trigonal SrYZn₂Al₂ (P-3m1) by ML-r2SCAN -> bulk modulus 56 GPa
(101) orthorhombic Ca₄Sb₂Te surface (Pbam) by ML-r²SCAN+rVV10 -> ionization potential 3.39 eV
orthorhombic Gd₂Ni₃Si₅ (Ibam) by ML-r2SCAN -> predicted band gap 0.00 eV
amorphous Hf0.8Sc0.2O2 on GaAs by ML-r²SCAN with hybrid band edges, after melting in r²SCAN (remark: this method failed a lab check) -> electron barrier 2.09 eV
monoclinic TiS₃(001)/monoclinic InTaO₄(11-1) by ML-r²SCAN+rVV10 (remark: this method failed a lab check) -> work of separation 0.38 J/m²
4H-SiC–a-In₀.₆Si₀.₄O₁.₇ interface by ML-r²SCAN with hybrid band edges (remark: a learned potential made the glass; this method failed a lab check) -> electron barrier -1.14 eV
triclinic KTl₃Zn₂B₄O₁₀ (P-1) by ML-r2SCAN -> hole mass 4.2 m_e
trigonal CaCu₅Ni₃Te₁₁ (P-31m) by ML-r2SCAN -> bulk modulus 58 GPa
Ba7Ga(BO3)6 (R-3) by ML-r2SCAN -> predicted band gap 0.00 eV
orthorhombic strontium gallate (Imma), Ga on the Sr site, at the chemical potential limit most favorable to the defect by ML-r²SCAN with HSE06 band edges (remark: further charges may be stable) -> formation energy with Fermi level in mid gap 1.25 eV
(20-1) monoclinic HfTa₄Mo surface (C2/m) by ML-r2SCAN -> surface energy 2.55 J/m2
hexagonal HfB₂(10-11)/cubic Ca₃SnO(100), fit 3 by ML-r²SCAN+rVV10 (remark: this method failed a lab check) -> work of separation 1.55 J/m²
RbAg3S2 (C2/m), P on S's site by ML-HSE06 (remark: further charges may be stable) -> transition level above valence band (+1/0) 0.16 eV
monoclinic C₄H₆O₄ (P2₁/c) by ML-r²SCAN+rVV10 -> hole mass 6.6 m_e
cubic YCd (Pm-3m) by ML-r²SCAN+rVV10 -> bulk modulus 64 GPa
Fm-3m NiSi2(111) on P63/mmc MgMoN2(0001) by ML-r²SCAN+rVV10 (remark: this method failed a lab check) -> work of separation 1.76 J/m²